Task: estimate the ML-r2SCAN+rVV10 with HSE06 band edges result for the Ba₃In₂O₆(001) [I4/mmm]/MgTe(100) [F-43m] interface.
Answer: valence offset (film less substrate) -1.42 eV

Task: estimate the ML-r2SCAN+rVV10 with HSE06 band edges result for F-43m ZnTe(110) on I-43d Bi4Si3O12(110).
Answer: valence offset (film less substrate) 2.35 eV

Task: estimate the ML-r2SCAN+rVV10 with HSE06 band edges result for P63/mmc AgAlO2(10-10) on P-4m2 InGaP2(100) [zincblende (110)].
Answer: valence offset (film less substrate) -1.52 eV

Task: estimate the ML-r2SCAN+rVV10 with HSE06 band edges result for the LaAsTe(100) [Pnma]/HfO₂(100) [Pca2₁] interface.
Answer: valence offset (film less substrate) 4.97 eV

Task: estimate the ML-r2SCAN+rVV10 with HSE06 band edges result for the Sr₂Ta₂O₇(010) [Cmcm]/MgAl₂O₄(110) [Fd-3m] interface.
Answer: valence offset (film less substrate) -0.64 eV

Task: estimate the ML-r2SCAN+rVV10 with HSE06 band edges result for I-43d Bi4Ge3O12(100) on Fd-3m ZnRh2O4(100).
Answer: valence offset (film less substrate) -1.05 eV

Task: estimate the ML-r2SCAN+rVV10 with HSE06 band edges result for the HfS₃(001) [P2₁/m]/BaSrTi₂O₆(110) [I4mm] [perovskite (100)] interface.
Answer: valence offset (film less substrate) -0.12 eV

Q: What does ML-r2SCAN+rVV10 with HSE06 band edges give for the Ge₂As₂Te₅(0001) [P-3m1]/CuGaSe₂(101) [I-42d] interface?
A: The valence offset (film less substrate) is 0.39 eV.

Q: What does ML-r2SCAN+rVV10 with HSE06 band edges give for Pm-3m SrTiO3(110) on I-42d ZnSnP2(110)?
A: The valence offset (film less substrate) is -2.92 eV.

Q: What does ML-r2SCAN+rVV10 with HSE06 band edges give for the HfSe₂(0001) [P-3m1]/AgAlSe₂(110) [I-42d] interface, fit 2?
A: The valence offset (film less substrate) is 0.51 eV.

Task: estimate the ML-r2SCAN+rVV10 with HSE06 band edges result for the SrS(100) [Fm-3m]/HfO₂(100) [P4₂/nmc] interface, fit 2.
Answer: valence offset (film less substrate) 1.75 eV

Q: What does ML-r2SCAN+rVV10 with HSE06 band edges give for the ZrO₂(100) [Pca2₁]/Sr₂Si(001) [Pnma] interface?
A: The valence offset (film less substrate) is -4.49 eV.

Q: What does ML-r2SCAN+rVV10 with HSE06 band edges give for I4/mmm Ca4Sb2O(001) on Cc Cu2SnS3(010)?
A: The valence offset (film less substrate) is 0.35 eV.

Q: What does ML-r2SCAN+rVV10 with HSE06 band edges give for the PbCl₂(100) [Pnma]/MgSe(100) [Fm-3m] interface?
A: The valence offset (film less substrate) is -2.06 eV.

Task: estimate the ML-r2SCAN+rVV10 with HSE06 band edges result for Pnma Sb2Se3(100) on I41/a CaMoO4(112).
Answer: valence offset (film less substrate) 2.74 eV

Q: What does ML-r2SCAN+rVV10 with HSE06 band edges give for the CsCl(100) [Pm-3m]/Gd₃NbO₇(010) [Cmcm] interface (remark: 4f levels left out)?
A: The valence offset (film less substrate) is -1.42 eV.

Task: estimate the ML-r2SCAN+rVV10 with HSE06 band edges result for P-3m1 Ge2As2Te5(0001) on P63/mmc BaAgSb(0001).
Answer: valence offset (film less substrate) -0.78 eV

Q: What does ML-r2SCAN+rVV10 with HSE06 band edges give for the RbTmO₂(0001) [R-3m]/ZnO(0001)A [P6₃mc] interface (remark: 4f levels left out)?
A: The valence offset (film less substrate) is 1.73 eV.

Q: What does ML-r2SCAN+rVV10 with HSE06 band edges give for the GeSb₂Te₄(0001) [R-3m]/AlInN₂(110) [Pmc2₁] [wurtzite (10-10)] interface?
A: The valence offset (film less substrate) is 1.28 eV.

Q: What does ML-r2SCAN+rVV10 with HSE06 band edges give for the SrO(100) [Fm-3m]/GeS(100) [Pnma] interface?
A: The valence offset (film less substrate) is -1.75 eV.

Task: estimate the ML-r2SCAN+rVV10 with HSE06 band edges result for the AlSb(110) [F-43m]/Cs₂P₃(111) [Fmmm] interface.
Answer: valence offset (film less substrate) -0.28 eV

Task: estimate the ML-r2SCAN+rVV10 with HSE06 band edges result for the Cu₂WS₄(001) [I-42m]/BaTiO₃(110) [P4mm] interface, fit 2.
Answer: valence offset (film less substrate) 0.55 eV

Task: estimate the ML-r2SCAN+rVV10 with HSE06 band edges result for the La₂O₃(0001) [P-3m1]/ScCl₃(0001) [R-3] interface.
Answer: valence offset (film less substrate) 2.69 eV

Q: What does ML-r2SCAN+rVV10 with HSE06 band edges give for the CaB₂O₄(001) [Pbcn]/Ca₃BiN(110) [Pm-3m] interface?
A: The valence offset (film less substrate) is -5.78 eV.